Estimates, from a fitted model

# ML-estimated c lattice parameter [Å]; ML-estimated volume per atom [Å³]; ML-estimated highest zone-centre phonon frequency [cm⁻¹]
Dy$_2$GeHg$_2$O$_7$ (No. 113), 5.09 13.73 749
Na$_3$BS$_2$ (No. 167), 11.51 21.0 972
CeSi$_2$Ga$_4$Ir (No. 123), 8.74 18.07 376
K$_{0.69}$Ru$_{3.31}$Cr$_{0.88}$O$_8$ (No. 87), 7.35 11.14 750
Rb$_2$TiAg$_2$Se$_4$ (No. 132), 13.43 28.5 310
VCrPt$_6$ (No. 123), 7.23 14.55 215
I4/mcm RbP3, 9.18 29.0 598
Ho$_5$As$_3$Au (No. 193), 6.29 22.8 212
Hf$_2$MnB$_2$Se$_5$ (No. 127), 8.39 20.0 588
Y$_2$NiB$_3$ (No. 194), 8.18 13.37 650
BTe$_3$H$_{15}$O$_3$ (No. 176), 7.01 12.67 3652
P31c K2HgF4, 11.10 18.08 392
K$_2$Nb$_6$VCl$_{18}$ (No. 148), 19.45 23.1 417
InCo$_2$Se$_2$ (No. 139), 14.46 18.19 284
Sr$_3$Ta$_2$ZnO$_9$ (No. 164), 7.23 12.88 846
Rb$_2$CaCr$_2$O$_8$ (No. 166), 14.59 16.38 934
LaAlCu$_4$ (No. 191), 3.862 16.39 295
BaLa$_6$Si$_3$O$_{24}$Au$_6$F$_2$ (No. 143), 6.21 14.46 916
I4/mmm TbCo10Cl2, 8.99 13.86 346
LuZrSi (No. 129), 7.72 21.3 296
Mg$_{0.32}$Nb$_{3.68}$Pt$_{0.2}$SiSb$_2$ (No. 140), 7.39 18.69 403
Nd$_{0.99}$Eu$_{0.01}$PO$_4$ (No. 141), 7.41 12.36 1053
MnCS$_2$ (No. 194), 12.37 18.45 1053
AlLaPd (No. 189), 4.259 21.9 266
Mn$_{0.23}$Fe$_{0.77}$O$_2$ (No. 136), 5.02 9.80 722
P-3m1 CsK2FeTa2O8, 9.07 15.40 863
LaB$_2$Mn$_3$ (No. 191), 5.03 13.52 586
Zr$_{0.6}$Cd$_{0.4}$O$_2$ (No. 137), 9.07 12.27 734
I4/mcm CdMgF4, 6.84 11.99 476
P-31m Ta1.2Nb0.8N0.86, 5.63 13.47 611
P-62m Ba2Sr3Si7, 8.24 27.4 409
BaLa$_2$MgO$_5$ (No. 140), 12.85 15.32 637